Estimated by a model fitted to DFT

ML-estimated r2SCAN+rVV10 gives the monoclinic TiO(001)/trigonal Er2O2Se(0001) interface (remark: this method failed a lab check: work of separation) an ideal work of separation of 2.26 J/m^2.
ML-estimated r2SCAN+rVV10 predicts that Ia-3 Y2O3(110) on Pca21 ZrO2(110) has an ideal work of separation of 3.18 J/m^2.
ML-estimated r2SCAN+rVV10 gives the cubic TiIr3(110)/tetragonal TiAlN2(110) [rock salt (100)] interface an ideal work of separation of 3.14 J/m^2.
ML-estimated r2SCAN+rVV10 gives the tetragonal InGaAs2(100) [zincblende (110)]/cubic GaSb(100) interface an ideal work of separation of 1.06 J/m^2.
ML-estimated r2SCAN+rVV10 predicts that the hexagonal Hf5Si3(10-11)/orthorhombic DyCl3(010) interface (remark: this method failed a lab check: work of separation) has an ideal work of separation of 1.29 J/m^2.
ML-estimated r2SCAN+rVV10 predicts that the cubic TmAu(111)/hexagonal MoP(10-11) interface has an ideal work of separation of 3.03 J/m^2.
ML-estimated r2SCAN+rVV10 predicts that the orthorhombic YScO3(001)/tetragonal ZnF2(100) interface has an ideal work of separation of 2.35 J/m^2.
ML-estimated r2SCAN+rVV10 gives the cubic YB6(110)/orthorhombic Pd3Te2(010) interface an ideal work of separation of 2.46 J/m^2.
ML-estimated r2SCAN+rVV10 gives P-3m1 Ta2C(0001) on Pm-3m MgPd(110) an ideal work of separation of 3.47 J/m^2.
ML-estimated r2SCAN+rVV10 gives the ZnO(10−10) (wurtzite structure)–Pt3Sn(111) interface (remark: this method failed a lab check: a work of adhesion's change between two substrates) an ideal work of separation of 1.43 J/m^2.
ML-estimated r2SCAN+rVV10 gives the tetragonal Hf2Ge(112)/hexagonal Ta2AlC(0001) interface an ideal work of separation of 4.55 J/m^2.
ML-estimated r2SCAN+rVV10 predicts that the rhombohedral MoB2(01-12)/hexagonal MgTe(10-10) interface (remark: this method failed a lab check: work of separation) has an ideal work of separation of 1.52 J/m^2.